Approximate values from a learned model for materials that may not exist.

Calculations on Ba6Sc2UO12 in #10 (evaluated at temperature T = 300 K) with ML-r2SCAN meta-GGA yield a frequency below which heat is carried (90%) of 302 cm-1. Calculations on Rb3Te4W2Se6 in Cm (at 300 K) with ML-r2SCAN+rVV10 yield a frequency below which heat is carried (90%) of 62.1 cm-1. With ML-r2SCAN meta-GGA, we obtain for Ce2Te3 (cerium sesquitelluride) in #62 (evaluated at temperature T = 300 K) a frequency below which heat is carried (90%) of 97 cm-1. With ML-r2SCAN+rVV10, we obtain for BaMgS2 in #166 (evaluated at temperature T = 300 K) a frequency below which heat is carried (90%) of 168 cm-1. Calculations on Sr3B2S6 in #15 (evaluated at temperature T = 300 K) with ML-r2SCAN meta-GGA yield a frequency below which heat is carried (90%) of 112 cm-1. Calculations on Cs3UCl7 in Cm (at 300 K) with ML-r2SCAN+U+rVV10 yield a frequency below which heat is carried (90%) of 68.6 cm-1. Calculations on Li2O2 (lithium peroxide) in #194 (evaluated at temperature T = 300 K) with ML-r2SCAN meta-GGA yield a frequency below which heat is carried (90%) of 337 cm-1. Calculations on AgNiAlTe3 in #8 (evaluated at temperature T = 300 K) with ML-r2SCAN+rVV10 yield a frequency below which heat is carried (90%) of 80 cm-1. With ML-r2SCAN meta-GGA, we obtain for K2BaV4O12 in #125 (evaluated at temperature T = 300 K) a frequency below which heat is carried (90%) of 382 cm-1. Calculations on CuCd2CoS4 in #121 (evaluated at temperature T = 300 K) with ML-r2SCAN meta-GGA yield a frequency below which heat is carried (90%) of 72.5 cm-1. With ML-r2SCAN+rVV10, we obtain for Tl3Sn2Ge4As3S6 in P-1 (at 300 K) a frequency below which heat is carried (90%) of 141 cm-1. Calculations on MnFeAlO4 in Imma (at 300 K) with ML-r2SCAN+U yield a frequency below which heat is carried (90%) of 204 cm-1. With ML-r2SCAN meta-GGA, we obtain for Ca3(TlO3)As in #194 (evaluated at temperature T = 300 K) a frequency below which heat is carried (90%) of 249 cm-1. Calculations on PtHfO4 in #13 (evaluated at temperature T = 300 K) with ML-r2SCAN+U yield a frequency below which heat is carried (90%) of 169 cm-1. With ML-r2SCAN meta-GGA, we obtain for CsK2Sb3Se6 in #14 (evaluated at temperature T = 300 K) a frequency below which heat is carried (90%) of 74.5 cm-1. With ML-r2SCAN+rVV10, we obtain for Fr2Sr9HgPb3Se14 in #25 (evaluated at temperature T = 300 K) a frequency below which heat is carried (90%) of 106 cm-1.